Surrogate-model predictions

carborundum (SiC) (F$\bar{4}$3m), Co hopping between interstitial positions, 3C, neutral charge state / estimated r²SCAN / migration barrier 1.92 eV
TiO2 (P42/mnm), Ca migration by the vacancy mechanism, rutile, on Ti's site, paired with a vacancy of Ti, charge -6 / surrogate r²SCAN / migration barrier 1.89 eV
zinc monoselenide (ZnSe), Se-vacancy-assisted migration of Se-site C, 2- charge state / ML-predicted r²SCAN / migration barrier 2.39 eV
hafnium(IV) oxide (HfO$_2$) (P2$_1$/c), As hopping between interstitial positions, monoclinic, 5+ charge state / ML-estimated r²SCAN / migration barrier 2.86 eV
ZnS (F-43m), Hf migration by the vacancy mechanism, zinc-blende, on Zn's site, paired with a vacancy of Zn, charge 0 / estimated HSE / migration barrier 1.65 eV
tungsten(IV) sulfide (WS$_2$) (P6$_3$/mmc), Cr hopping between interstitial positions, bulk 2H, 1+ charge state / surrogate HSE / migration barrier 0.93 eV
zirconium(IV) oxide (ZrO$_2$) (P4$_2$/nmc), Sb hopping between interstitial positions, tetragonal, 1- charge state / estimated r²SCAN / migration barrier 0.92 eV
yttrium sesquioxide (Y$_2$O$_3$) (Ia$\bar{3}$), O-vacancy-assisted migration of O-site P, bixbyite, 1- charge state / ML-estimated HSE / migration barrier 2.92 eV